Surrogate-model predictions

compound	symmetry	case	theory	remark	result
silicon	-	complex of interstitial Ni and a single C interstitial at nearest-neighbour separation	estimated HSE06	-	binding energy (positive if they attract) (between neutral defects) 0.88 eV
4H-SiC	-	B on Si's site next to Mg on Si's site	ML-HSE06	shallow levels aren't counted	transition level above valence band (0/-1) 0.7 eV
alpha-Al2O3	R-3c	C on Al's site next to Sr on Al's site	ML-estimated HSE06	shallow levels aren't counted	transition level above valence band (+3/+2) 0.09 eV
monoclinic HfO2	P21/c	tin atom occupying a hafnium site paired with an extra, interstitial hydrogen atom	estimated HSE06	-	complex binding energy with E_F at the conduction band's bottom -0.14 eV
monoclinic ZrO2	-	single In atom replacing Zr in the first coordination shell of a single Mg atom replacing Zr	ML-predicted HSE06	shallow levels aren't counted	-1/-3 level, VBM-referenced 1.73 eV